Estimated by a model fitted to DFT

| Crystal | Functional | Remark | Work of separation [J/m²] |
|---|---|---|---|
| cubic HfRu (100) on trigonal Ag2BaS2 (0001) | ML-r2SCAN+rVV10 | this method failed a lab check: work of separation | 2.03 |
| orthorhombic Ba2ZnAs2 (110) on monoclinic NdCuS2 (001) | ML-r2SCAN+rVV10 | - | 0.86 |
| cubic Ir (111) on orthorhombic Fe3C (010) | ML-r2SCAN+rVV10 | - | 5.82 |
| cubic CoSi2 (111) on L12 NbRh3 (100) | ML-r2SCAN+rVV10 | - | 4.39 |
| B-terminated rhombohedral MoB2-type MoB2 (0001)/Sr (001) interface | ML-r2SCAN+rVV10 | this method has passed no lab check, and failed one on pairs that react | 2.63 |
| hexagonal Pt2Ge (11-21) on hexagonal Zr3Al3C5 (0001) | ML-r2SCAN+rVV10 | - | 3.35 |
| hexagonal VP (10-10) on tetragonal Ba2HfS4 (001) | ML-r2SCAN+rVV10 | this method failed a lab check: work of separation | 0.5 |
| cubic Mo3Si (100) on bct In (101) | ML-r2SCAN+rVV10 | - | 2.64 |
| cubic Ir (110) on tetragonal MgSiAs2 (001) | ML-r2SCAN+rVV10 | this method failed a lab check: work of separation | 3.42 |
| face-centered cubic Al (111) on orthorhombic LaBO3 (011) | ML-r2SCAN+rVV10 | this method failed a lab check: work of separation | 0.67 |
| hexagonal VB2 (10-12) on rhombohedral RbTbS2 (10-14) | ML-r2SCAN+rVV10 | this method failed a lab check: work of separation | 1.52 |
| β-Co (111) on TiSi2 (010) [Cmcm] | ML-r2SCAN+rVV10 | - | 4.57 |
| orthorhombic YGe (010) on tetragonal PdHg (110) | ML-r2SCAN+rVV10 | - | 2.34 |
| tetragonal TiAl3 (101) on hexagonal SrPd5 (0001) | ML-r2SCAN+rVV10 | - | 4.68 |
| cubic antiperovskite Na3OCl (110) on cubic AlP (110) | ML-r2SCAN+rVV10 | - | 0.45 |
| orthorhombic SiS2 (110) on SiC (110) [F-43m] | ML-r2SCAN+rVV10 | - | 0.49 |
| R-3m MgAl2Se4(0001) on P63/mmc MoSe2(0001) | ML-r2SCAN+rVV10 | - | 0.25 |
| orthorhombic perovskite BaTiO3 (010) on cubic SrCl2 (110) | ML-r2SCAN+rVV10 | - | 0.86 |
| tetragonal FeNi (100) on tetragonal Mo3B2 (201) | ML-r2SCAN+rVV10 | - | 4.48 |
| TiAl3-type NbGa3 (001) on rhombohedral KDyS2 (10-14) | ML-r2SCAN+rVV10 | this method failed a lab check: work of separation | 0.94 |
| trigonal BeF2 (10-11) on monoclinic MgV2O6 (10-1) | ML-r2SCAN+rVV10 | - | 0.87 |
| hexagonal ZrNi3 (10-10) on face-centered cubic Pt (111) | ML-r2SCAN+rVV10 | - | 4.65 |
| monoclinic MgV2O6 (001) on tetragonal AgTaF6 (110) | ML-r2SCAN+rVV10 | - | 0.55 |
| Td-TaIrTe4 (001) on monoclinic Ba2Bi2O5 (100) | ML-r2SCAN+rVV10 | this method failed a lab check: work of separation | 0.31 |
| cubic CoO (100) on α-CaF2 (110) | ML-r2SCAN+rVV10 | - | 0.67 |
| Pm-3n Nb3Pt(110) on R-3m SrZrN2(10-14) | ML-r2SCAN+rVV10 | this method failed a lab check: work of separation | 2.36 |
| tetragonal Zr5Te4 (100) on orthorhombic Ta5B6 (010) | ML-r2SCAN+rVV10 | - | 2.31 |
| face-centered cubic Au (100) on hexagonal NbSi2 (0001) | ML-r2SCAN+rVV10 | - | 2.86 |
| Ti-terminated 211 MAX-type Ti2SnC (0001)/AgMg (110) interface | ML-r2SCAN+rVV10 | this method has passed no lab check, and failed one on pairs that react | 2.95 |
| W5Si3-type W5Si3 (101)/Ti (0001) interface | ML-r2SCAN+rVV10 | this method has passed no lab check, and failed one on pairs that react | 4.91 |
| P-6m2 WC(10-10) on P21/c Ba3P14(010) | ML-r2SCAN+rVV10 | this method failed a lab check: work of separation | 1.27 |
| I4/m Ti4O5(100) on I41/a BaMoO4(101) | ML-r2SCAN+rVV10 | this method failed a lab check: work of separation | 1.38 |